Surrogate-model predictions

SrPd2(100) [Fd-3m] on top of Nb3Sn(111) [Pm-3n]
functional: ML-r2SCAN+rVV10
work per unit area to separate the interface into two free surfaces: 2.68 J m-2

BaNbO3(111) [Pm-3m] on top of SrPd2(111) [Fd-3m]
functional: ML-r2SCAN+rVV10
work per unit area to separate the interface into two free surfaces: 3.17 J m-2

P63/mmc AlTi4N3(0001) on P4/nmm ZrSiSe(001)
functional: ML-r2SCAN+rVV10
work per unit area to separate the interface into two free surfaces: 2.72 J m-2

P63/mmc AuSn(10-10) on Fm-3m Cu(110)
functional: ML-r2SCAN+rVV10
work per unit area to separate the interface into two free surfaces: 2.24 J m-2